BaSrCo2O5 (C2/c)
functional: ML-r²SCAN
energy width of the spin-wave spectrum: 129 meV

SrAu$_{2}$GeSeS$_{3}$ (P1)
functional: ML-r²SCAN+rVV10 and r²SCAN
largest effective e$_{31}$ of a substrate-clamped film: 0.7 C m⁻²

YFe$_{11}$Al (P4/nmm)
functional: ML-r²SCAN
lowest Drude plasma frequency: 3.4 eV

MgNiZrO$_{4}$ (Imma)
functional: ML-r²SCAN+U
θ$_{D}$ (from mean phonon frequency): 692 K

Ta$_{4}$Si (P2/c)
functional: ML-r²SCAN
wavelength of the reflectance dip: 472 nm

In4Ag4Hg4TeS11 (R3m)
functional: ML-r²SCAN
hole Fröhlich parameter α$_{h}$: 1.1

BeSnSe2 (P3m1)
functional: ML-r²SCAN+rVV10
cohesive energy (E$_{coh}$): 3.8 eV atom⁻¹

ZrCa2Zn (P4/mmm)
functional: ML-r²SCAN
imaginary part of the interband dielectric function at 1 eV: 35

Ti$_{3}$SnPd$_{6}$Rh$_{2}$ (P6$_{3}$/mmc)
functional: ML-r²SCAN
imaginary part of the interband dielectric function at 2 eV: 36

CoH$_{2}$PtRh (P6$_{3}$/mmc)
functional: ML-r²SCAN
cohesive energy (E$_{coh}$): 4.1 eV atom⁻¹

ThSe$_{2}$Cl$_{2}$ (C2/m)
functional: ML-r²SCAN+rVV10
energy offset of the second conduction band from the first: 0.9 eV

Mg$_{2}$Al$_{2}$Se$_{4}$S (P3m1)
functional: ML-r²SCAN shifted to the HSE06 gap
ideal solar cell efficiency for a 0.5 μm thick absorber with direct absorption only: 5 %

Sr$_{3}$InP$_{3}$(100) (Cmce), from the bulk band edges
functional: ML-r²SCAN
electron affinity χ: 2.3 eV

LaSeAu$_{2}$Ga$_{2}$ (P$\bar{3}$m1)
functional: ML-r²SCAN
400–700 nm absorption cross section per volume of a sphere in water in the small-particle limit: 18 μm²/μm³

Ti6PtIn2 (P-62m)
functional: ML-r²SCAN
incompressibility K: 115 GPa

Sr2BiCrO6 (C2/m)
functional: ML-r²SCAN+U
relative change in magnetic moment per unit volumetric strain, (dM/M)/(dV/V): 0.2